Machine-learning estimates (not calculations):

## Si0.11As0.25Sb0.06Se0.58 glass
ML-r2SCAN+D3 results
remark: a learned potential made the glass
predicted E_gap (excl. tail states): 1.86 eV

## hexagonal Au7In7Sc3Hf28N16 [P-6m2]
ML-r2SCAN, quasi-harmonic to first order results
r²SCAN orientation-averaged coefficient of linear thermal expansion at 300 K: 7.9 ppm/°C

## monoclinic Bi2O2Se (bismuth oxyselenide) [C2/c], Sb at the Se position, defect formation energy minimized over growth conditions
ML-r2SCAN+rVV10 with HSE06 band edges results
remark: further charges may be stable
defect formation energy at mid-gap: 1.13 eV

## SiAlOxNy glass (Si:Al = 92:8, O:N = 70:30)
ML-DFT (r2SCAN) results
remark: a learned potential made the glass
E_form: -2.26 eV/atom